# Machine-learning estimates for real and hypothetical materials (not calculations)

| Formula | Method | Remark | Effective work function [eV] |
|---|---|---|---|
| crystalline Nb3TiN4 gate on a-HfO2 | ML-DFT (r2SCAN) | a learned potential made the glass; this method failed a lab check | 3.70 |
| crystalline TiMo gate on a-ZrO2, with 2 O/nm² at the interface | ML-DFT (r2SCAN) | a learned potential made the glass; this method failed a lab check | 3.68 |
| Co3Ag gate on a-HfO2 | ML-DFT (r2SCAN) | a learned potential made the glass; this method failed a lab check | 4.06 |
| crystalline V3PdN4 gate on a-HfO2 | ML-DFT (r2SCAN) | a learned potential made the glass; this method failed a lab check | 4.25 |
| Lu3Al gate on a-Al2O3 | ML-DFT (r2SCAN) | a learned potential made the glass; this method failed a lab check | 3.43 |
| Cu3Ag gate on a-Al2O3 | ML-DFT (r2SCAN) | a learned potential made the glass; this method failed a lab check | 4.08 |
| crystalline Ti3HfN4 gate on a-Al2O3 | ML-DFT (r2SCAN) | a learned potential made the glass; this method failed a lab check | 3.27 |
| TiPd gate on a-ZrO2 | ML-DFT (r2SCAN) | a learned potential made the glass; this method failed a lab check | 3.87 |
| MnSb on amorphous ZrO2 with 7 O/nm² between them | ML-DFT (r2SCAN) | a learned potential made the glass; this method failed a lab check | 4.93 |
| MgTa gate on a-SiO2 | ML-DFT (r2SCAN) | a learned potential made the glass; this method failed a lab check | 3.36 |
| Hf3Ag gate on a-SiO2 | ML-DFT (r2SCAN) | a learned potential made the glass; this method failed a lab check | 3.79 |
| BePt on amorphous HfSiO4 | ML-DFT (r2SCAN) | a learned potential made the glass; this method failed a lab check | 4.50 |
| Al3Mg gate on a-HfO2 | ML-DFT (r2SCAN) | a learned potential made the glass; this method failed a lab check | 3.36 |
| crystalline W3Al gate on a-ZrO2, with 7 O/nm² at the interface | ML-DFT (r2SCAN) | a learned potential made the glass; this method failed a lab check | 4.11 |
| crystalline HfAlC2 gate on a-SiO2 | ML-DFT (r2SCAN) | a learned potential made the glass; this method failed a lab check | 3.68 |
| crystalline TiVN2 gate on a-ZrO2, with 7 O/nm² at the interface | ML-DFT (r2SCAN) | a learned potential made the glass; this method failed a lab check | 5.03 |